Estimates, from a fitted model

ML-estimated average atomic volume [Å³]:
Sr19In9N9: 26.6
EuO3Pr: 15.10
NiO6S2Sr: 13.30
monoclinic O9PbSi4 (C2): 12.75
MgRb2F4: 16.46
Cs2Cr3WO12: 17.91
BaSrCO3: 16.73
Sr3HoC2O9: 13.58
Cs4Pb9: 43.3
FeGe2O6Sr: 12.76
Ca8Cl3CoN8ReTl4: 19.30
Ce2.5La0.5Si2S8Br: 23.8
CuErFO6W2: 12.24
MgHfN2: 11.11
AsHO4Sr: 13.11
Cs2Mg2P3NS9: 25.6
Cu14In12NbPd2Ta2: 16.54
LuMn2: 16.83
F3GeRb: 19.55
As5Ho: 22.4
PTb2: 24.5
Ge2MnNa2Te6: 31.2
AsPt3: 15.31
YNi2Pb (Fm-3m): 17.48
C2CuP: 14.26
C7H6CrFO2: 10.70
LaH2AsO15Cl4: 14.55
KCaAs3O9: 14.97
Br3N (Pnma): 29.8
InKO7V2: 15.49
NaSeO2F (Pnma): 14.40
AgF4H2NO2: 11.63